Approximate values from a learned model (not simulated directly).

ML-r2SCAN gives Cs2BaW2O8 in R-3m an ε∞ (r2SCAN) of 2.91. ML-r2SCAN+rVV10 gives amorphous Ta76Fe9Ba8Ti7 oxide (remark: a learned potential made the glass) a density of 7.11 g cm⁻³. ML-r2SCAN+rVV10 with HSE06 band edges gives the PbO(001)/Mg(0001) interface an electron barrier height of 0.79 eV. ML-r2SCAN gives a (010)-oriented C7H7N3O2 surface in Pc, #7 a surface energy σ of 0.09 J/m2. ML-r2SCAN+rVV10 gives amorphous Ni73Ca27 oxynitride with 81% N (remark: a learned potential made the glass) a formation energy per atom (E_form) of -0.44 eV/atom. ML-r2SCAN+rVV10 predicts that amorphous In50Sn29Si13Mg8 oxide (remark: a learned potential made the glass) has a density of 6.02 g cm⁻³. ML-r2SCAN predicts that a (12-31)-oriented Ru6 Si8 Ta7 surface in P6/m, #175 has a work function of 4.54 eV. ML-r2SCAN gives a (021)-oriented N1 V3 surface in Cmcm, #63 a surface energy σ of 2.84 J/m2.